Estimates, from a fitted model

# ML-estimated thermal conductivity [W/(m K)]; ML-estimated bulk modulus [gigapascals]; ML-estimated volume per atom V₀ [Å³/atom]
Sm2SiB2O8, 3.31, 166, 10.70
Bi0.5Sb1.5Se0.98S0.74Te1.22, 0.57, 42.0, 28.8
Mg0.3Tm0.001Mo1.699O4, 5.1, 176, 11.29
GdPt0.2Zn1.8, 10.1, 75, 20.0
Cu12Bi4S13, 0.54, 43.5, 19.34
Mn0.97Sc0.02Mg0.0048Co0.0002CO3, 4.21, 112, 10.32
PtCuAl, 33.8, 178, 13.55
KNdO2, 4.03, 76, 17.65
NiO4Yb2, 4.17, 151, 11.93
LiFeS2, 7.7, 45.2, 19.40
TiCoSb0.85Ru0.15, 9.7, 148, 16.26
V2Fe3TePb3O14, 1.39, 66, 14.05
K5GeAs3, 1.00, 19.4, 31.8
Nd2Ge2O7, 2.21, 133, 13.26
Sb0.96Ga0.04, 6.5, 40.9, 30.2
Tl2Ga2Ir3Se10, 1.36, 44.2, 23.7
CaH4SeO6, 1.37, 40.0, 10.94
Ag3SnGa7, 30.9, 70, 18.63
KBaF3, 2.42, 40.1, 20.4
AlI3O9, 1.58, 37.1, 14.22
AgRhS3, 2.39, 82, 18.17
Mg0.04Zn0.96F2, 6.2, 101, 11.52
NaBiSeO, 0.92, 49.1, 20.6
Ni8Nb11, 13.5, 207, 14.83
Hf3P4, 5.2, 135, 17.40
Ba4Zn2Ag3Sb2P3, 1.23, 48.3, 26.7
Li3Sc2Ag3F12, 1.13, 58, 12.76
Cd3In6H4O14, 4.14, 120, 11.42
LiAuO2, 6.0, 88, 11.10
TlSbGe2Se6, 0.55, 23.8, 27.6
Cu0.75Ag0.2In0.8Bi0.2Te2, 0.98, 36.0, 30.0
Ru(TeO4)2, 11.1, 136, 11.89